Surrogate-model predictions

RuO₂(110)/HfSiS(001) / ML-predicted r2SCAN+rVV10 / interface separation energy: 0.86 J/m2
ZrTe₂(0001)/Ta₃Al₂C(110) / ML-predicted r2SCAN+rVV10 / interface separation energy: 1.16 J/m2